Machine-learning estimates, not calculations

B on Hf's site next to In on Hf's site in monoclinic HfO2 was studied in surrogate HSE06, where its energy gain upon B_Hf(-3) + In_Hf(-1) → B_Hf–In_Hf(-4) equals -0.24 eV.